Estimates for ideal, clean interfaces

Calculations on Fm-3m CdO(100) on Pnma SrCO3(101) with estimated r2SCAN+rVV10 yield a work of separation W_sep of 0.61 J m⁻². With estimated r2SCAN+rVV10, we obtain for KMgF3(100) (Pm-3m) covered by TiO(201) (C2/m) (remark: this method failed a lab check: work of separation) a work of separation W_sep of 0.94 J m⁻².